Surrogate-model predictions

compound, functional, remark, interfacial work of separation [J m⁻²]
Fm-3m Rh(100) on P-6m2 TaN(10-10), ML-predicted r2SCAN+rVV10, -, 3.15
trigonal Rb2PtC2(10-10) on a rhombohedral LaAlO3(01-12) substrate, ML-predicted r2SCAN+rVV10, -, 1.46
Pm-3m HfIr3(111) on Pm-3m PaIr3(100), ML-predicted r2SCAN+rVV10, -, 5.08
P-4m2 AlGaAs2(100) [zincblende (110)] on Pnma MoO3(100), ML-predicted r2SCAN+rVV10, -, 1.23
interface between Co(0001) and Li2SiO3(100), ML-predicted r2SCAN+rVV10, this method failed a lab check: a work of adhesion's change between two substrates, 0.55
Ca(111) on SrO(110) (rock salt structure), ML-predicted r2SCAN+rVV10, this method failed a lab check: a work of adhesion's change between two substrates, 1.2
cubic V3Sb(110) on a fcc Pd(100) substrate, ML-predicted r2SCAN+rVV10, -, 5.4
CuZn(110) on ZnAl2O4(001) (spinel structure), ML-predicted r2SCAN+rVV10, this method failed a lab check: a work of adhesion's change between two substrates, 0.88
hexagonal LaGa2(10-11) on a cubic SrMg(110) substrate, ML-predicted r2SCAN+rVV10, -, 1.51
bcc K(100) on a hexagonal Tb(0001) substrate, ML-predicted r2SCAN+rVV10, -, 0.53
hexagonal YCu5(10-10) on a tetragonal Ba2OTe(001) substrate, ML-predicted r2SCAN+rVV10, this method failed a lab check: work of separation, 0.88
interface between Rh(111) and MgCO3(10−14), ML-predicted r2SCAN+rVV10, this method failed a lab check: a work of adhesion's change between two substrates, 0.64